Properties predicted by machine learning for real and hypothetical materials

Na<sub>6</sub>Ta<sub>3</sub>Sb<sub>3</sub>S<sub>4</sub>O<sub>2</sub>F<sub>24</sub> [P4/n, No. 85]; ML-r2SCANh; static permittivity: 6.12
a-ZrO<sub>2</sub>/Pt<sub>3</sub>Pb interface; ML-DFT-r2SCAN (remark: a learned potential made the glass; this method failed a lab check); effective work function: 4.68 eV
hexagonal ruthenium(10-10)/cubic hafnium nitride (100) stack; ML-r2SCAN+rVV10 (remark: this method failed a lab check); work of separation: 3.92 J/m²
MgThV<sub>2</sub>O<sub>8</sub> [Pc, No. 7]; ML-r2SCAN+U; energy of formation: -2.99 eV/atom
Hf<sub>3</sub>Zr<sub>2</sub>V<sub>2</sub>P<sub>3</sub> [P-3m1, No. 164]; ML-DFT-r2SCAN; phonon-limited resistivity at 300 K: 53 μΩ cm
Nb<sub>3</sub>VO<sub>10</sub> [P-4, No. 81]; ML-DFT-r2SCAN; static permittivity: 46.0
AgS<sub>2</sub>O<sub>6</sub>Cl<sub>2</sub> [P-1, No. 2], (001) surface, from the bulk band edges; ML-DFT-HSE06; ionization energy: 8.49 eV
KYbO<sub>2</sub> [P6<sub>3</sub>/mmc, No. 194], V<sub>Yb</sub><sup>0</sup>, at the Yb-rich extreme; ML-DFT-r2SCAN; defect formation energy: 9.76 eV
amorphous Ti0.7Zr0.3O2 on InSb; ML-r2SCAN with hybrid band edges (remark: a learned potential made the glass; this method failed a lab check); electron barrier: 1.89 eV
SSe [P1, No. 1], Cl<sub>S</sub>; an ML model of the study of a defect (r2SCAN+rVV10, against HSE06's band edges) (remark: further charges may be stable); defect's formation energy in mid-gap, under the growth that favours it: 1.14 eV
B<sub>23.5</sub>Mg<sub>10.7</sub>Si<sub>8.5</sub>O<sub>45.8</sub>N<sub>11.5</sub> glass; ML-r2SCAN+rVV10 (remark: a learned potential made the glass); density: 2.33 g/cm³
SiSb12S10O10 [R3m]; ML-DFT-r2SCAN; static permittivity: 35.6
CaMnSbO<sub>6</sub> [P312, No. 149]; ML-DFT-r2SCAN; predicted band gap: 0.00 eV
Ni<sub>2</sub>IrCu<sub>6</sub> [Pmm2, No. 25]; ML-DFT-r2SCAN; energy of formation: 0.06 eV/atom
KLaCo(CN)<sub>6</sub> [P-31c, No. 163]; ML-DFT-r2SCAN; static permittivity: 6.04
magnesium gallate (001) (spinel type)–lead(111) interface; ML-r2SCAN+rVV10 with HSE06 band edges; electron barrier: 1.31 eV